formula; space group; system; method; valence band maximum below the vacuum level [eV]
Mg3Be14Sn14As21P9; P2/c; (010) surface, from the bulk band edges; ML-r2SCAN+rVV10; 4.87
MoGdBiO6(0001) surface; No. 163; from the bulk band edges; ML-HSE06; 5.39
CrCoKSe3(101) surface; No. 11; from the bulk band edges; ML-r2SCAN+rVV10; 4.51
NbCrMoO6(100) surface; No. 102; from the bulk band edges; ML-r2SCAN; 6.51
NiSO4; P2/c; (100) surface, from the bulk band edges; ML-r2SCAN+U; 8.39
Sn24Ge3Mo2O36; Cm; (010) surface, from the bulk band edges; ML-r2SCAN; 4.91
Ca2CrNbO6; P21/c; (001) surface, from the bulk band edges; ML-r2SCAN+U; 4.46
Pu(SO4)(TeO3); P21/c; (001) surface, from the bulk band edges; ML-r2SCAN+rVV10; 7.60
CsSbTe2; P21/c; (102) surface, from the bulk band edges; ML-HSE06; 4.38
Sr2SbO6P(100) surface; No. 36; from the bulk band edges; ML-HSE06; 5.82
Mg3(LaO3)2; P-1; (001) surface, from the bulk band edges; ML-HSE06; 6.14
BaBi2O7B2(12-31) surface; No. 176; from the bulk band edges; ML-r2SCAN; 5.69
PdRb2Si5S12(110) surface; No. 85; from the bulk band edges; ML-r2SCAN; 4.77
W2BaSO9(001) surface; No. 4; from the bulk band edges; ML-r2SCAN; 7.72
Mo2TeO6(001) surface; No. 136; from the bulk band edges; ML-r2SCAN+U; 4.61
cubic double perovskite WMgSr2O6(100) surface; -; from the bulk band edges; ML-r2SCAN; 4.79